Estimated by a model fitted to DFT

Q: What does ML-predicted r²SCAN+rVV10 give for CuAu (101)/potassium magnesium fluoride (110) (remark: this method failed a lab check: a work of adhesion's change between two substrates)?
A: The work of separation is 0.47 J m-2.